These calculated values have been blurred a little, so none is exact.

The approximate HSE06 number for the binding energy (positive if they attract) (between neutral defects) of the Au_Si–C_Si pair in diamond cubic silicon (Fd3̄m) is about 0.6 eV.
As for Ge migration by the vacancy mechanism in Ni (Fm-3m, fcc, on Ni's site, paired with a vacancy of Ni), the activation energy of diffusion with approximate r2SCAN comes out at 2.4 eV.
When VIr3 on GaAs(001) (remark: this method failed its lab check) is treated with approximate r²SCAN with HSE06 band edges, the electron barrier is 0.61 eV.
The approximate r2SCAN prediction for the segregation energy at the deepest site of F in the Pt matrix (T = 600 K) is about -0.24 eV.
What does approximate HSE06 give for the partition energy (inside AlAs less inside GaAs) of P replacing As at the interface between AlAs and the GaAs(001) substrate (impurity sheet density 1.56×10¹⁴ cm⁻²)? about -0.09 eV.
The short answer is that the approximate r²SCAN+rVV10 with HSE06 band edges hole barrier from the lower sheet into the upper for an In2Se3-tet/ZrS₃ van der Waals heterostructure (remark: this method failed a lab check: barrier for holes) is -1.27 eV.
The value we adopt for the approximate HSE06 binding energy (positive if they attract) (Nb_Zr(0) + v_O(+1) → Nb_Zr–v_O(+1)) of the Nb_Zr–v_O pair in monoclinic zirconia is 0.72 eV.
Estimated electron barrier from the first layer into the second for the Cd₀.₅₆₂₅Mg₀.₄₃₇₅S₀.₅Se₀.₅/InP heterojunction on InP(110) (remark: this method failed a lab check: barrier for electrons) (approximate HSE06 + spin-orbit coupling): about -0.28 eV.
If approximate HSE06 is used for Te in place of Ge or Si at the interface of Si on Si0.75Ge0.25(001) (1.66×10¹⁴ per cm²) (remark: the alloy is an ordered stand-in), the resulting segregation energy (from the interior of Si) is about 0.05 eV.
For the transition level below conduction band (-1/-2) for Al on Si's site next to Hf on Si's site in β-Si3N4 (P63/m) (remark: some electrons of Al_Si–Hf_Si(-2) may be the host's own), the approximate HSE06 value is about 1.0 eV.
According to approximate HSE06, the binding energy (positive if they attract) (P_Ge(+1) + H_i(-1) → P_Ge–H_i(0)) for P on Ge's site next to interstitial H in zinc-blende SiGe (F-43m, an ordered alloy) equals about 0.9 eV.
Density functional theory with approximate r²SCAN+rVV10 with HSE06 band edges puts the electron barrier for a film of hexagonal Lu (101̄1) on cubic YNiSb (110) (remark: this method failed a lab check: a barrier's change between two metals on one substrate) at about 0.80 eV.
Checked the approximate HSE06 migration barrier (in all three dimensions) for diffusion of oxygen-site fluorine via oxygen vacancies in rutile tin dioxide (+3 charge state) (remark: The guest and the vacancy have formal charges of one sign, so they may repel, and be kept together only by the definition) and got 1.73 eV.
The approximate HSE06 number for the binding energy (positive if they attract) (between neutral defects) of the Mg_Ti–Hᵢ pair in anatase titanium dioxide is 3.07 eV.
With approximate r2SCAN, the shift of the band offsets (Al0.5Ga0.5As less GaAs) for Sb replacing As at the interface between Al₀.₅Ga₀.₅As and the GaAs(001) substrate (impurity sheet density 0.78×10¹⁴ cm⁻²) is about 0.0 eV.
At the approximate r²SCAN+rVV10 with HSE06 band edges level, the conduction offset (film less substrate) for the hexagonal SrCuAs (101̄0)/cubic GeTe (100) interface is 0.97 eV.
In the approximate HSE06 description of Mg on Si's site next to O on C's site in 4H-SiC (P63mc), the binding energy (positive if they attract) (between neutral defects) is 6.21 eV.
In this work, the shift of the electron barrier for Al_Si at the a-Ti₀.₅₀Si₀.₅₀/Si contact (plane 3, site 1, 4 Si neighbours, sample 2) at the approximate r²SCAN (Ansatz, on VASP's structure, k points: 4) level is 0.4 eV.
